Surrogate-model predictions

* I4/mcm CuAl2 (211) covered by P63/mmc Nd (0001): estimated r²SCAN+rVV10 work of separation 2.6 J m⁻²
* P2/c ScTaO4 (110) covered by C2/c BiO2 (111): estimated r²SCAN+rVV10 work of separation 1.26 J m⁻²
* Pmn21 AgCd2GaS4(010) on I4/mcm TlInSe2(100): estimated r²SCAN+rVV10 work of separation 0.36 J m⁻²
* P63/mmc BN (0001) covered by P6/mmm ZrB2 (10-11): estimated r²SCAN+rVV10 (remark: this method failed a lab check: work of separation) work of separation 0.4 J m⁻²
* I-42d CuInTe2 (001) covered by P-31m Ta2N (0001): estimated r²SCAN+rVV10 (remark: this method failed a lab check: work of separation) work of separation 2.61 J m⁻²
* Im-3m Ta(110) on I41/amd LuPO4(110): estimated r²SCAN+rVV10 (remark: this method failed a lab check: work of separation) work of separation 1.41 J m⁻²
* Fm-3m DyH2 (111) covered by Pm-3m ZrIr3 (111): estimated r²SCAN+rVV10 work of separation 2.96 J m⁻²
* P6/mmm SrAg5 (10-10) covered by Pnma Co2Si (001): estimated r²SCAN+rVV10 work of separation 2.14 J m⁻²
* CuZn(110) on CoSi(001) (FeSi structure): estimated r²SCAN+rVV10 (remark: this method has passed no lab check, and failed one on pairs that react) work of separation 2.99 J m⁻²
* Cmc21 Al4CO4 (010) covered by Fm-3m MgO (100): estimated r²SCAN+rVV10 work of separation 0.68 J m⁻²
* I4/mmm BaO2 (001) covered by P6/mmm ScB2 (11-20): estimated r²SCAN+rVV10 (remark: this method failed a lab check: work of separation) work of separation 2.45 J m⁻²
* Pnnm FeP2 (001) covered by P4/mmm TiAl (001): estimated r²SCAN+rVV10 (remark: this method failed a lab check: work of separation) work of separation 4.85 J m⁻²
* Fm-3m Ag (100) covered by I4/mcm Ta2B (001): estimated r²SCAN+rVV10 work of separation 3.28 J m⁻²
* P63/m Nb3S4 (10-10) covered by C2/m TiO (20-1): estimated r²SCAN+rVV10 work of separation 1.5 J m⁻²
* Fm-3m Pd(100) on P-3m1 Sm2O2S(0001): estimated r²SCAN+rVV10 (remark: this method failed a lab check: work of separation) work of separation 1.56 J m⁻²
* Pm-3m ScPd3 (110) covered by I4/mcm Pt3Ge (112): estimated r²SCAN+rVV10 work of separation 3.59 J m⁻²
* Fm-3m ZrO2 (110) covered by P4/mmm TiAl (101): estimated r²SCAN+rVV10 (remark: this method failed a lab check: work of separation) work of separation 1.93 J m⁻²
* Pm-3m ThRh3(100) on I4/mmm In(101): estimated r²SCAN+rVV10 work of separation 3.82 J m⁻²
* I4/mcm Cr5B3 (001) covered by Pm-3m AuZn (111): estimated r²SCAN+rVV10 work of separation 3.55 J m⁻²
* C2/c ZnSiO3 (100) covered by P63/mmc Mg (10-10): estimated r²SCAN+rVV10 (remark: this method failed a lab check: work of separation) work of separation 2.31 J m⁻²
* Fd-3m ZrMo2 (110) covered by Pa-3 PdAs2 (110): estimated r²SCAN+rVV10 work of separation 3.79 J m⁻²
* I-43d Y2C3(100) on R-3m LiPb(10-11): estimated r²SCAN+rVV10 work of separation 1.6 J m⁻²
* P63/m Ti3Se4(10-10) on P6/mmm BaAg5(11-21): estimated r²SCAN+rVV10 work of separation 1.14 J m⁻²
* P4/mmm FePd (101) covered by I4/mmm MoSi2 (001): estimated r²SCAN+rVV10 work of separation 3.78 J m⁻²
* Immm LiC(101) on Fm-3m CdF2(110): estimated r²SCAN+rVV10 work of separation 1.23 J m⁻²
* Pnnm RuAs2 (010) covered by P6/mmm TaB2 (0001): estimated r²SCAN+rVV10 (remark: this method failed a lab check: work of separation) work of separation 4.28 J m⁻²
* P-3m1 ZrSe2 (0001) covered by P63/mmc Cr2AlC (0001): estimated r²SCAN+rVV10 (remark: this method failed a lab check: work of separation) work of separation 1.93 J m⁻²
* R-3m B13C2 (01-12) covered by P42/mnm Ti2N (110): estimated r²SCAN+rVV10 work of separation 4.83 J m⁻²
* P-6m2 MoC (11-20) covered by Im-3m Cr (100): estimated r²SCAN+rVV10 work of separation 4.18 J m⁻²
* P63/mmc Os (10-11) covered by I41md TaAs (103): estimated r²SCAN+rVV10 work of separation 3.81 J m⁻²
* R-3m KNdTe2 (0001) covered by P63/mcm Sc5Si3 (0001): estimated r²SCAN+rVV10 (remark: this method failed a lab check: work of separation) work of separation 0.72 J m⁻²
* Pnnm PtO2 (110) covered by Fm-3m HfN (100): estimated r²SCAN+rVV10 (remark: this method failed a lab check: work of separation) work of separation 5.01 J m⁻²